# A fitted model's guesses for known or invented materials (not simulated directly)

* P4/mmm Ba2Nb5O9(001) on R-3m Bi2Te3(0001): ML-r2SCAN+rVV10 closest atomic contact across the interface 3.23 Å
* orthorhombic AuSn4(010) on trigonal Sb2Te(0001): ML-r2SCAN+rVV10 closest atomic contact across the interface 2.97 Å
* P21/m Ir4Si5(100) on R-3c TeO3(11-20), fit 2: ML-r2SCAN+rVV10 closest atomic contact across the interface 1.54 Å
* cubic Si(110) on cubic BaSnO3(100): ML-r2SCAN+rVV10 closest atomic contact across the interface 1.64 Å
* P6/mmm YGa2(10-11) on Amm2 KTaO3(010): ML-r2SCAN+rVV10 closest atomic contact across the interface 2.03 Å
* fcc Th(100) on hexagonal Pr(0001): ML-r2SCAN+rVV10 closest atomic contact across the interface 3.43 Å
* C2/m TaAs2(20-1) on Pnma SrH2(001): ML-r2SCAN+rVV10 closest atomic contact across the interface 1.68 Å
* hexagonal WC(10-10) on zircon-type ZrSiO4(110): ML-r2SCAN+rVV10 closest atomic contact across the interface 1.68 Å
* tetragonal Si3Ge(110) [diamond structure (100)] on Chevrel-phase Mo3Te4(10-11): ML-r2SCAN+rVV10 closest atomic contact across the interface 2.46 Å
* TiO2(112) [I41/amd] on trigonal SiO2(10-10), coincidence cell 2: ML-r2SCAN+rVV10 closest atomic contact across the interface 1.61 Å
* tetragonal Nb5Si3(110) on tetragonal ZrS(001): ML-r2SCAN+rVV10 closest atomic contact across the interface 2.47 Å
* fluorite-type NiSi2(110) on cubic SrTe(100): ML-r2SCAN+rVV10 closest atomic contact across the interface 2.91 Å